Machine-learning estimates, not calculations

{"compound": "Fm-3m ScAs(100) on Pnnm CrB4(101)", "method": "estimated r2SCAN+rVV10", "work of separation [J/m²]": 2.14}
{"compound": "Fm-3m RbF(100) on Cmc21 K2Se3(010)", "method": "estimated r2SCAN+rVV10", "work of separation [J/m²]": 0.34}
{"compound": "tetragonal Y2BiO2(001) on top of ε-ZnO2H2(001)", "method": "estimated r2SCAN+rVV10", "remark": "this method failed a lab check: work of separation", "work of separation [J/m²]": 2.01}
{"compound": "cubic V3Sb(111) on top of 1T-PdTe2(0001)", "method": "estimated r2SCAN+rVV10", "work of separation [J/m²]": 2.94}